Machine-learning estimates, not calculations

| formula | theory | remark | work of separation [J/m²] |
|---|---|---|---|
| Au(001) in contact with OsB₂(210) (ruthenium diboride structure) | estimated r2SCAN+rVV10 | this method has passed no lab check, and failed one on pairs that react | 2.52 |
| Cmcm ScGe2(010) on Pm-3n Nb3Ge(100) | estimated r2SCAN+rVV10 | - | 3.48 |
| RuO₂(101) [P4₂/mnm] covered by CoPt(001) [P4/mmm] | estimated r2SCAN+rVV10 | - | 3.38 |
| YGe₃(010) [Cmcm] covered by Hf₂Si(101) [I4/mcm] | estimated r2SCAN+rVV10 | - | 3.17 |
| P63/mmc Ti3Al(10-10) on Fm-3m SrO(100) | estimated r2SCAN+rVV10 | this method failed a lab check: work of separation | 1.27 |
| ThOTe(001) [P4/nmm] covered by BaCu₂O₂(001) [I4₁/amd] | estimated r2SCAN+rVV10 | - | 0.67 |
| R-3m RbHoS2(0001) on P63/mmc LaSeF(10-12) | estimated r2SCAN+rVV10 | - | 0.47 |
| Cs₂PtCl₆(110) [Fm3̄m] covered by Zr₅Al₃C(101̄0) [P6₃/mcm] | estimated r2SCAN+rVV10 | this method failed a lab check: work of separation | 1.71 |
| BaCO₃(001) [Pnma] covered by Tm(0001) [P6₃/mmc] | estimated r2SCAN+rVV10 | this method failed a lab check: work of separation | 1.07 |
| YNi₂(100) [Fd3̄m] covered by TmIn₃(100) [Pm3̄m] | estimated r2SCAN+rVV10 | - | 2.81 |
| Co₂B(101) [I4/mcm] covered by LaPb₃(100) [Pm3̄m] | estimated r2SCAN+rVV10 | - | 2.59 |
| SrPd₅(101̄0) [P6/mmm] covered by ZrRu(100) [Pm3̄m] | estimated r2SCAN+rVV10 | - | 4.68 |
| Pnnm RuAs2(101) on I-4 ZnIn2Te4(001) | estimated r2SCAN+rVV10 | - | 1.28 |
| AlSb(110) [F4̄3m] covered by AgAlO₂(101̄0) [P6₃/mmc] | estimated r2SCAN+rVV10 | - | 1.33 |
| Cmcm Pd3S(001) on P21/c Co2Al9(001) | estimated r2SCAN+rVV10 | - | 3.69 |
| R-3c Ga2O3(0001) on P42/nmc ZrO2(001) | estimated r2SCAN+rVV10 | - | 1.17 |
| HgCdTe₂(100) [P4̄m2] [zincblende (110)] covered by Zr₅Ge₃(101̄0) [P6₃/mcm] | estimated r2SCAN+rVV10 | this method failed a lab check: work of separation | 2.27 |
| C2/m Ni3Sn4(001) on F-43m AlP(110) | estimated r2SCAN+rVV10 | this method failed a lab check: work of separation | 1.2 |
| P4/mmm MnGa(001) on Fm-3m MgO(100) | estimated r2SCAN+rVV10 | this method failed a lab check: work of separation | 0.89 |
| AgGaS₂(103) [I4̄2d] covered by Pt(100) [Fm3̄m] | estimated r2SCAN+rVV10 | this method failed a lab check: work of separation | 2.45 |
| AgIn₅Se₈(001) [P4̄2m] covered by SrHfO₃(101) [Pnma] | estimated r2SCAN+rVV10 | - | 0.69 |
| Imm2 Cu2GeTe3(010) on Pnma ZrPtGe(001) | estimated r2SCAN+rVV10 | - | 1.57 |
| Fddd TiGe2(010) on F-43m NbRuSb(110) | estimated r2SCAN+rVV10 | this method failed a lab check: work of separation | 2.66 |
| TlF₃(010) [Pnma] covered by ZrSi(010) [Cmcm] | estimated r2SCAN+rVV10 | this method failed a lab check: work of separation | 3.19 |
| CuPd(110) in contact with V-ended V₂AlC(0001) (211 MAX structure) | estimated r2SCAN+rVV10 | this method has passed no lab check, and failed one on pairs that react | 4.7 |
| Au(111) in contact with LaGaO₃(120) (orthorhombic perovskite structure) | estimated r2SCAN+rVV10 | this method failed a lab check: a work of adhesion's change between two substrates | 0.87 |
| SiTe₂(0001) [P3̄m1] covered by Sc₅Si₃(0001) [P6₃/mcm] | estimated r2SCAN+rVV10 | - | 2.67 |
| ZnPtF₆(011̄2) [R3̄] covered by LaRh₂(110) [Fd3̄m] | estimated r2SCAN+rVV10 | this method failed a lab check: work of separation | 4.26 |
| SrCaGe(001) [Pnma] covered by W₅Si₃(101) [I4/mcm] | estimated r2SCAN+rVV10 | this method failed a lab check: work of separation | 2.04 |
| LaRh(111) [Cmcm] covered by Ta₂C(011̄1) [P3̄m1] | estimated r2SCAN+rVV10 | - | 2.95 |
| RbTbS₂(101̄4) [R3̄m] covered by Nb₃Pt(110) [Pm3̄n] | estimated r2SCAN+rVV10 | this method failed a lab check: work of separation | 1.73 |
| P21/c Pt5Se4(001) on Fd-3m SrPd2(110) | estimated r2SCAN+rVV10 | - | 1.97 |